Machine-learning estimates, not calculations

P6<sub>3</sub>/mmc Mg(0001)/F-43m AlSb(111)A interface
functional: ML-predicted r2SCAN+rVV10
remark: this method failed a lab check: work of separation
work of separation: 0.84 J/m^2

Im-3m Fe(110)/P4/nmm LaCuOS(101) interface
functional: ML-predicted r2SCAN+rVV10
remark: this method failed a lab check: work of separation
work of separation: 1.97 J/m^2